# ML estimates for known or invented materials (not calculations)

Formula	Space group	Theory	Remark	Spin polarization P of the electric current [%]
tetragonal Mn$_{3}$NiAl$_{4}$	P4/mmm, tetragonal	ML-DFT (r2SCAN)	-	14
monoclinic La$_{3}$Co$_{2}$O$_{6}$	C2, monoclinic	ML-r2SCAN+U	-	13
orthorhombic NiSb$_{3}$O$_{6}$	Cmmm, orthorhombic	ML-r2SCAN+U	-	-10
MnN2Ni9	P4/mmm	ML-DFT (r2SCAN)	-	17
monoclinic PtNi$_{5}$	C2/m, monoclinic	ML-DFT (r2SCAN)	-	38
hexagonal Sc$_{6}$RuBi$_{2}$	P$\bar{6}$2m, hexagonal	ML-DFT (r2SCAN)	-	23
tetragonal CrMn$_{3}$Zn$_{12}$	P4/mmm, tetragonal	ML-DFT (r2SCAN)	-	29
tetragonal CuZn$_{6}$Ga	P4/mmm, tetragonal	ML-DFT (r2SCAN)	-	17
cubic FeRhPdSi	F$\bar{4}$3m, cubic	ML-DFT (r2SCAN)	-	59
hexagonal La$_{5}$Nd$_{3}$Ni$_{5}$B$_{12}$As	P$\bar{6}$, hexagonal	ML-DFT (r2SCAN)	4f moments left out	5
monoclinic Zr$_{3}$Au$_{4}$Mn$_{2}$	C2/m, monoclinic	ML-DFT (r2SCAN)	-	12
monoclinic Pr$_{2}$Co$_{3}$Pt$_{2}$	C2/m, monoclinic	ML-DFT (r2SCAN)	4f moments left out	31
monoclinic MnCoAs$_{6}$	C2/m, monoclinic	ML-DFT (r2SCAN)	-	-27
orthorhombic MgMn$_{2}$	Ama2, orthorhombic	ML-DFT (r2SCAN)	-	21
orthorhombic Ga$_{2}$Ni$_{5}$Pd	Pbam, orthorhombic	ML-DFT (r2SCAN)	-	19
rhombohedral Ni$_{2}$FePSe$_{6}$	R3, rhombohedral	ML-DFT (r2SCAN)	-	38